ML estimates (not calculations)

ML-r2SCAN+rVV10 run on amorphous Hf50Ge29Ta21 oxide (remark: a learned potential made the glass) finished: formation energy = -2.98 eV/atom
ML-r2SCAN+rVV10 run on amorphous LaSiTiOx (La:Si:Ti = 45:39:16) (remark: a learned potential made the glass) finished: formation energy = -3.45 eV/atom
ML-r2SCAN+rVV10 run on amorphous Si-Hf-Al-O-N (cation ratio Si:Hf:Al = 81:11:8, N/(N+O) = 0.23) (remark: a learned potential made the glass) finished: formation energy = -2.54 eV/atom
ML-r2SCAN+rVV10 run on amorphous Ge–As–Se (16 at.% Ge, 8 at.% As and 76 at.% Se) (remark: a learned potential made the glass) finished: formation energy = -0.08 eV/atom
ML-r2SCAN+rVV10 run on amorphous Bi81Co19 oxynitride with 15% N (remark: a learned potential made the glass) finished: formation energy = -1.16 eV/atom
ML-r2SCAN+rVV10 run on amorphous La39Si35Hf26 oxide (remark: a learned potential made the glass) finished: formation energy = -3.52 eV/atom
ML-r2SCAN run on amorphous Fe–Ni–B (88 at.% Fe, 7 at.% Ni and 5 at.% B) (remark: a learned potential made the glass) finished: formation energy = 0.10 eV/atom
ML-r2SCAN+rVV10 run on amorphous AlSiScOx (Al:Si:Sc = 43:36:21) (remark: a learned potential made the glass) finished: formation energy = -3.22 eV/atom
ML-r2SCAN+rVV10 run on amorphous Hf-Ti-O-N (cation ratio Hf:Ti = 56:44, N/(N+O) = 0.13) (remark: a learned potential made the glass) finished: formation energy = -3.28 eV/atom
ML-r2SCAN+rVV10 run on amorphous Al-Si-O-N (cation ratio Al:Si = 56:44, N/(N+O) = 0.19) (remark: a learned potential made the glass) finished: formation energy = -2.68 eV/atom
ML-r2SCAN+rVV10 run on amorphous Mo95Ba5 oxynitride with 90% N (remark: a learned potential made the glass) finished: formation energy = -0.61 eV/atom
ML-r2SCAN+rVV10 run on amorphous Si-Mg-O-N (cation ratio Si:Mg = 97:3, N/(N+O) = 0.06) (remark: a learned potential made the glass) finished: formation energy = -2.82 eV/atom
ML-r2SCAN+rVV10 run on amorphous Ge–Si–As (34 at.% Ge, 36 at.% Si and 30 at.% As) (remark: a learned potential made the glass) finished: formation energy = 0.08 eV/atom
ML-r2SCAN+rVV10 run on amorphous Sb21Te66Se13 (remark: a learned potential made the glass) finished: formation energy = 0.03 eV/atom
ML-r2SCAN+rVV10 run on amorphous SiAlCaOx (Si:Al:Ca = 67:20:13) (remark: a learned potential made the glass) finished: formation energy = -3.08 eV/atom
ML-r2SCAN run on amorphous Mo–W–B (74 at.% Mo, 9 at.% W and 17 at.% B) (remark: a learned potential made the glass) finished: formation energy = 0.18 eV/atom
ML-r2SCAN+rVV10 run on amorphous Hf61Zr25Al10Ba4 oxide (remark: a learned potential made the glass) finished: formation energy = -3.66 eV/atom
ML-r2SCAN+rVV10 run on amorphous Si92Ni8 oxynitride with 65% N (remark: a learned potential made the glass) finished: formation energy = -1.60 eV/atom
ML-r2SCAN+rVV10 run on amorphous NbHfInOx (Nb:Hf:In = 68:25:7) (remark: a learned potential made the glass) finished: formation energy = -3.00 eV/atom
ML-r2SCAN+rVV10 run on amorphous Si-Zr-O-N (cation ratio Si:Zr = 53:47, N/(N+O) = 0.32) (remark: a learned potential made the glass) finished: formation energy = -2.60 eV/atom
ML-r2SCAN+rVV10 run on amorphous Ge–Si–Te–Se (9 at.% Ge, 16 at.% Si, 24 at.% Te and 51 at.% Se) (remark: a learned potential made the glass) finished: formation energy = -0.20 eV/atom
ML-r2SCAN+rVV10 run on amorphous Ge61As10S9Se20 (remark: a learned potential made the glass) finished: formation energy = 0.01 eV/atom
ML-r2SCAN+rVV10 run on amorphous Ge–Se–S (47 at.% Ge, 31 at.% Se and 22 at.% S) (remark: a learned potential made the glass) finished: formation energy = -0.15 eV/atom
ML-r2SCAN+rVV10 run on amorphous Al-Si-Zr-Hf-O-N (cation ratio Al:Si:Zr:Hf = 58:18:14:10, N/(N+O) = 0.09) (remark: a learned potential made the glass) finished: formation energy = -3.09 eV/atom